crystal & symmetry & system & theory & ΔE$_{f}$ [eV] \\
\hline
rhombohedral CaTiO$_{3}$ (calcium titanate) & R3m & neutral Ti-site vacancy, Ti-rich conditions & ML-DFT (r2SCAN) & 14.26 \\